formula, functional, remark, result
"junction between AlxGa1−xAs (x = 0.5625) and AlxGa1−xAs (x = 0.4375), strained to AlAs (001)", ML-HSE06 with spin–orbit coupling, this method failed a lab check, CBO (Al0.4375Ga0.5625As relative to Al0.5625Ga0.4375As) 0.01 eV
"junction between GaAs1−xSbx (x = 0.5) and Cd0.1875Mg0.8125S0.125Se0.875, strained to GaAs (001)", ML-HSE06 with spin–orbit coupling, this method failed a lab check, CBO (Cd0.1875Mg0.8125S0.125Se0.875 relative to GaAs0.5Sb0.5) -0.01 eV
In0.625Al0.375As0.8125Sb0.1875/In0.125Al0.125Ga0.75Sb on InP(001), ML-HSE06 with spin–orbit coupling, this method failed a lab check, CBO (In0.125Al0.125Ga0.75Sb relative to In0.625Al0.375As0.8125Sb0.1875) 0.48 eV
"junction between ZnTe and GaP1−xSbx (x = 0.625), strained to AlAs0.6Sb0.4 (001)", ML-HSE06 with spin–orbit coupling, this method failed a lab check, CBO (GaP0.375Sb0.625 relative to ZnTe) -0.64 eV
"junction between AlxGa1−xAs (x = 0.5) and Zn0.125Cd0.4375Mg0.4375S, strained to GaAs (001)", ML-HSE06 with spin–orbit coupling, this method failed a lab check, CBO (Zn0.125Cd0.4375Mg0.4375S relative to Al0.5Ga0.5As) -0.59 eV
GaAs0.0625Sb0.9375/GaAs0.3125P0.6875 on GaAs(001), ML-HSE06 with spin–orbit coupling, this method failed a lab check, CBO (GaAs0.3125P0.6875 relative to GaAs0.0625Sb0.9375) 0.05 eV
"junction between GaAs1−xSbx (x = 0.6875) and CdS1−xSex (x = 0.375), strained to InP (001)", ML-HSE06 with spin–orbit coupling, this method failed a lab check, CBO (CdS0.625Se0.375 relative to GaAs0.3125Sb0.6875) -0.57 eV
AlAs0.75Sb0.25/ZnSe on GaAs(001), ML-HSE06 with spin–orbit coupling, this method failed a lab check, CBO (ZnSe relative to AlAs0.75Sb0.25) -0.08 eV
"junction between ZnxMg1−xTe (x = 0.9375) and CdS1−xTex (x = 0.25), strained to GaSb (001)", ML-HSE06 with spin–orbit coupling, this method failed a lab check, CBO (CdS0.75Te0.25 relative to Zn0.9375Mg0.0625Te) -1.21 eV
"junction between In0.5Ga0.5As0.9375P0.0625 and In0.75Al0.25As0.0625P0.9375, strained to In0.375Al0.625As (001)", ML-HSE06 with spin–orbit coupling, this method failed a lab check, CBO (In0.75Al0.25As0.0625P0.9375 relative to In0.5Ga0.5As0.9375P0.0625) 0.55 eV
"junction between CdS1−xSex (x = 0.3125) and InAs, strained to ZnSe (001)", ML-HSE06 with spin–orbit coupling, this method failed a lab check, CBO (InAs relative to CdS0.6875Se0.3125) -0.07 eV
"junction between AlxGa1−xP (x = 0.1875) and Ge, strained to Ge0.9Sn0.1 (001)", ML-HSE06 with spin–orbit coupling, this method failed a lab check, CBO (Ge relative to Al0.1875Ga0.8125P) 0.05 eV
Ge/GaAs0.0625P0.875Sb0.0625 on InP(001), ML-HSE06 with spin–orbit coupling, this method failed a lab check, CBO (GaAs0.0625P0.875Sb0.0625 relative to Ge) 0.23 eV
"junction between InxGa1−xP (x = 0.9375) and Al0.0625Ga0.9375As0.5625Sb0.4375, strained to GaAs (001)", ML-HSE06 with spin–orbit coupling, this method failed a lab check, CBO (Al0.0625Ga0.9375As0.5625Sb0.4375 relative to In0.9375Ga0.0625P) 0.35 eV
"junction between GaAs and GaAs1−xSbx (x = 0.375), strained to GaAs (110)", ML-HSE06 with spin–orbit coupling, this method failed a lab check, CBO (GaAs0.625Sb0.375 relative to GaAs) 0.10 eV
"junction between ZnTe and HgxZn1−xTe (x = 0.1875), strained to In0.54Al0.46As (110)", ML-HSE06 with spin–orbit coupling, this method failed a lab check, CBO (Hg0.1875Zn0.8125Te relative to ZnTe) -0.36 eV